Surrogate-model predictions

## cubic ThO2(110)/tetragonal SrTiN2(001) interface
surrogate r2SCAN+rVV10 results
interfacial work of separation: 1.43 J/m2

## Pm-3m ScPt3(111) on R-3m PdCoO2(01-15)
surrogate r2SCAN+rVV10 results
interfacial work of separation: 2.72 J/m2

## cubic Ni3Ge(111)/tetragonal TiAl(101) interface
surrogate r2SCAN+rVV10 results
interfacial work of separation: 4.01 J/m2

## cubic ZnGa2O4(110)/rhombohedral Ba3Nb2O8(01-12) interface
surrogate r2SCAN+rVV10 results
interfacial work of separation: 1.47 J/m2